{"compound": "CdPoO3", "space_group": "P1", "method": "ML-HSE06 hybrid DFT", "predicted band gap Eg [eV]": 3.77}
{"compound": "AlGa7Si4O20", "space_group": "P21", "method": "ML-HSE06 hybrid DFT", "predicted band gap Eg [eV]": 5.40}